Estimates, from a fitted model

# ML-estimated energy of formation [eV/atom]
Co4Sn, -0.02
Mg2H3, -0.16
Rh2Se3, -0.46
PrNO (P4/nmm, no. 129), -2.37
TaC0.495N0.495, -0.94
Ag2Sb, 0.01
Tl3Ir2 (P4_132, no. 213), 0.15
ZnCuO2 (R-3m), -1.27